Predictions of a model fitted to DFT (not calculations).

ML-r2SCAN+U gives CdNi(TeO₃)₂ (No. 1) a mean electron mass of 1.9 electron masses.

ML-r2SCAN+rVV10 predicts that C₆H₅Ag₂ClO₅S (No. 14) has a mean electron mass of 3 electron masses.